Properties predicted by machine learning for possibly hypothetical materials (not simulated directly).

When NaOCN (Cm) is calculated with ML-r²SCAN, the shear modulus of elasticity is 11.2 GPa.